K₃SnPSe₇ (space group P1̄, no. 2); ML-r²SCAN+rVV10; estimated derivative of the band gap with respect to ln V 0.57 eV
YCrO₄ (yttrium chromate(V)) (space group C2/c, no. 15); ML-PBEsol+U; index of refraction (n) 2.32
ScZrCo10 (space group Pmmm); ML-r²SCAN; energy of the lowest non-ferromagnetic order relative to the ferromagnetic state 85 meV per magnetic atom
YIrNi₄ (space group P3̄1m, no. 162); ML-r²SCAN; imaginary part of the interband dielectric function at 0.5 eV 103